Please note that all values here are machine-learned estimates of the indicated method's results, not actual calculations or measurements. Some random noise has been added.

As for Bi on the Si sublattice at the HfZn2/Si(110) interface (remark: an idealized interface), the segregation energy (final minus initial energy as the dopant leaves the semiconductor interior for the best interface site) with ML-estimated r2SCAN comes out at about -1.9 eV.
[ML-estimated r2SCAN] The segregation energy (dopant energy at the best interface site minus that inside the semiconductor) for interstitial Fe at the plane of contact between Er3Si5 and Si(110) (remark: an idealized interface) is -2.4 eV.
For the best-site segregation energy for an interstitial Ag atom at the interface between Al and Si(111) (remark: an idealized interface), the ML-estimated r2SCAN value is about -2.7 eV.
Entry for the Sb-on-Si substitution at the SiGe(110) face beneath a layer of NiGe (remark: an idealized interface): ML-estimated r2SCAN segregation energy per atom (most stable interface position minus a position inside the semiconductor) = -1.3 eV.
In the case of Ga on a host lattice site at the buried interface of YCu5-covered Si(001) (remark: an idealized interface), the segregation energy per dopant atom from ML-estimated r2SCAN is -0.9 eV.
The dopant segregation energy for Re on Si(111) with one Ta atom in an interstitial position at the interface (remark: an idealized interface), according to ML-estimated r2SCAN, is -1.7 eV.
For a system consisting of an interface between amorphous Y0.6B0.4O1.5 and Si(001) containing Sb substituting for Si (remark: an idealized interface; a learned potential made the glass), the ML-estimated r2SCAN minimum segregation energy (interface minus semiconductor interior, at the most favourable site) is about -0.71 eV.
For the segregation energy per atom (most stable interface position minus a position inside the semiconductor) for one B atom in place of a host Ge atom placed at the NbGe2-on-Ge(110) interface (remark: an idealized interface), the ML-estimated r2SCAN value is 0.3 eV.
Going by ML-estimated r2SCAN, the best-site segregation energy (interface minus semiconductor interior) for a single As atom replacing Si at the junction of Ir2Si and Si(110) (remark: an idealized interface) should be -0.8 eV.
Based on ML-estimated r2SCAN, the segregation energy (dopant energy at the best interface site minus that inside the semiconductor) for the C_i defect at the plane of contact between Yb (fcc) and Si(111) (remark: an idealized interface) is estimated at about -0.6 eV.
The ML-estimated r2SCAN result for the segregation energy (energy change on moving the dopant from inside the semiconductor to its most stable interface site) of an interface between WC (WC type) and Si(111) containing the Sb_Si substitutional defect (remark: an idealized interface) is -0.3 eV.
If ML-estimated r2SCAN is used for a single Ru interstitial at the interface that Ge(001) forms with Cu (remark: an idealized interface), the resulting segregation energy is -2.9 eV.
The ML-estimated r2SCAN functional places the solute segregation energy (energy with the dopant at its preferred interface site less that with it in the semiconductor) for an extra Zn atom between lattice sites where TiGe2 meets Si(111) (remark: an idealized interface) at about -2.1 eV.
For a system consisting of an interstitial Fe atom sitting between the amorphous Ta0.6Si0.4O2.3 film and the Si(001) surface (remark: an idealized interface; a learned potential made the glass), the ML-estimated r2SCAN dopant segregation energy is about -0.2 eV.
